Estimates, from a fitted model

# ML-estimated band gap [electron volts]; ML-estimated highest Raman-active frequency [THz]; ML-estimated volume per atom [Å³]
orthorhombic Mg₀.₃Mn₀.₇SeO₃ (Pnma) is 4.25 25.1 13.4
Sr₂PV₃O₁₁ is 2.60 34.2 13.0
Gd₁.₈O₃Sm₀.₂ is 5.44 18.1 15.6
La₂.₉₈Y₀.₀₂WCl₃O₆ is 3.84 23.3 16.0
Na₁.₈₈Cs₀.₁₂HgBr₄ is 3.33 6.59 32
Fe₂Ge₃Se₆O₁₈ is 3.22 25.5 13.5
Mg2.4Cd0.6P2 is 1.83 10.1 21
Ca₀.₉₄Sr₀.₀₆As₂O₆ is 5.19 22.8 11.5
monoclinic Na₃AgSnSe₄ (P2₁/c) is 1.78 7.57 26
Nb₂S₅ is 0.94 14.7 20
SrCuAsSe₃ is 1.64 7.74 25
P₁.₉In₀.₁S₃ is 2.50 17.5 23
Ta₂Co₃C₆S₆O₁₁ is 2.75 47.2 17.6
Sn₂SbS₁.₅₃Se₀.₄₇I₃ is 1.55 8.37 33
Ba3CdAs2O9 is 4.32 25.6 15.2
FePb2(CP)6 is 1.79 43.4 17.4
Mg₀.₈₅Zn₀.₁₅O is 6.44 17.7 9.4
Hg₀.₉₂Cd₀.₀₈Al₂S₄ is 3.21 14.0 22
YCuSr₀.₀₃Se₀.₉₇O is 2.63 15.0 16.4
Ag₂GeBi₂Se₆ is 0.80 6.91 25
FeSbSe is 0.26 9.64 18.1
CsInPt2Se6 is 1.36 7.35 28
Sn0.5In0.5Te is 0.41 3.62 31
KNb3(WO6)2 is 1.95 27.8 13.5